None of the values below was calculated or measured; each is a machine-learned estimate of what the named method would yield. Some random noise has been added.

The binding energy (neutral pair from neutral constituents, energy released on pairing) for Ca on Ge's site next to Cu on Si's site in zinc-blende SiGe (F-43m, an ordered alloy), according to surrogate hybrid DFT (HSE06), is 1.84 eV.
If you need the association energy (neutral defects, positive if bound) for the complex formed by a vanadium interstitial defect and substitutional zirconium on the silicon site in zinc blende SiGe (F-43m, chemically ordered alloy), surrogate hybrid DFT (HSE06) gives about 1.6 eV.
If you need the binding energy of the complex (positive = bound) for neutral pair from neutral constituents for the nitrogen-lithium pair (N(i)–Li(i)) in zincblende SiGe (compositionally ordered alloy), surrogate hybrid DFT (HSE06) gives 1.7 eV.
For Au on Ge's site next to S on Ge's site in diamond-cubic Ge (Fd-3m), the binding energy (positive if they attract) (between neutral defects) expected from surrogate hybrid DFT (HSE06) is 2.3 eV.
Within the surrogate hybrid DFT (HSE06) approximation, the interstitial binding energy (relative to the existing neutral cluster and a distant neutral interstitial, positive if bound) for a monovacancy with two Bi substituted in its first shell in silicon-I with F at an interstitial site attached takes the value about 2.89 eV.
With surrogate hybrid DFT (HSE06), the binding energy (positive if they attract) (between neutral defects) for the complex formed by a silver interstitial and a boron interstitial in Si-I is 1.3 eV.
For the oxygen–oxygen complex (O_i–O_Ge) in germanium (Ge), we find the surrogate hybrid DFT (HSE06) pair binding energy (neutral defects, > 0 is attractive) to be about 1.3 eV.
